* BeSnF<sub>4</sub> (Pnma): ML-HSE06+D3 estimated E<sub>g</sub> 5.58 eV
* SrAlZn<sub>2</sub>F<sub>8</sub> (Cmmm): ML-hybrid DFT (HSE06) estimated E<sub>g</sub> 0.00 eV
* Sr3Tl2O6 (R-3): ML-hybrid DFT (HSE06) estimated E<sub>g</sub> 2.13 eV
* Ba<sub>2</sub>VMoO<sub>6</sub> (Fm-3m): ML-hybrid DFT (HSE06) estimated E<sub>g</sub> 0.68 eV
* Al<sub>2</sub>TiN<sub>3</sub> (P-3m1): ML-hybrid DFT (HSE06) estimated E<sub>g</sub> 0.00 eV
* Ca<sub>2</sub>InSbO<sub>6</sub> (I4/m): ML-hybrid DFT (HSE06) estimated E<sub>g</sub> 3.90 eV
* SrHf2MgO6 (P63/m): ML-hybrid DFT (HSE06) estimated E<sub>g</sub> 5.98 eV
* Ba4SrCa3Ta4Al4O24 (P-1): ML-hybrid DFT (HSE06) estimated E<sub>g</sub> 5.07 eV
* Ba<sub>9</sub>Na<sub>4</sub>La<sub>3</sub>Te<sub>2</sub>S<sub>6</sub> (Pccm): ML-hybrid DFT (HSE06) estimated E<sub>g</sub> 0.00 eV
* Cd2Zn3ScGa4P5S5 (Pmm2): an ML model of an optimally tuned hybrid with spin-orbit coupling estimated E<sub>g</sub> 2.17 eV
* CrMo<sub>2</sub>S<sub>2</sub>Se<sub>4</sub> (Pc): ML-hybrid DFT (HSE06) estimated E<sub>g</sub> 0.32 eV
* Ni<sub>5</sub>SnP (R3): ML-hybrid DFT (HSE06) estimated E<sub>g</sub> 0.00 eV